Surrogate-model predictions for possibly hypothetical materials

1. GaVF6 [R-3]: ML-r²SCAN+rVV10 linear pressure coefficient of E_g 3 meV/GPa
2. V4AlTi6Er3C5 [Cm]: ML-DFT (r2SCAN) interconnect figure of merit ρλ 26.7 ×10⁻¹⁶ Ω m²
3. TaAlO4 [C2/m], Cl(O), in the growth that favours it most: ML-r²SCAN with HSE06 band edges (remark: further charges may be stable) ΔE_f(q = 0) with the Fermi energy at the VBM 2.74 eV
4. Ni3FeMn9YSb11 [Cmmm]: ML-DFT (r2SCAN) Poisson ratio (ν) 0.250
5. NiBa2TeO6 [C2/m]: ML-r²SCAN+U and HSE06 frequency of the most intense IR-active phonon 528 cm-1
6. PdKRbF6 [P312]: ML-r²SCAN shifted to the HSE06 gap direct optical absorption onset E_onset at 1 μm⁻¹ 4.84 eV
7. MnAlVFe [F-43m]: ML-DFT (r2SCAN) volumetric mass density 5.94 g cm⁻³
8. MgTeCo4 [F-43m]: ML-DFT (r2SCAN) optical dielectric constant (real part, 633 nm) -4.3